Machine-learning estimates for possibly hypothetical materials (not first-principles results):

ML-r2SCAN with HSE06 band edges run on LaC₂–SiGe(100) interface (remark: this method failed a lab check) finished: electron barrier = 0.44 eV
ML-r2SCAN with HSE06 band edges run on ScSi–GaN(101̄0) interface (remark: this method failed a lab check) finished: electron barrier = 0.92 eV
ML-r2SCAN with HSE06 band edges run on Nb₃Te–SiGe(110) interface (remark: this method failed a lab check) finished: electron barrier = 0.64 eV
ML-r2SCAN with HSE06 band edges run on La₂Sb–Si(111) interface (remark: this method failed a lab check) finished: electron barrier = 0.31 eV
ML-r2SCAN with HSE06 band edges run on RuB₂–AlN(101̄0) interface (remark: this method failed a lab check) finished: electron barrier = 2.25 eV
ML-r2SCAN with HSE06 band edges run on Ta₂Co–β-Ga₂O₃(100) interface (remark: this method failed a lab check) finished: electron barrier = 0.16 eV
ML-r2SCAN with HSE06 band edges run on LaPt₅–AlGaAs₂(110) interface (remark: this method failed a lab check) finished: electron barrier = 0.97 eV
ML-r2SCAN with HSE06 band edges run on YGe–CdSe(0001) interface (remark: this method failed a lab check) finished: electron barrier = -0.54 eV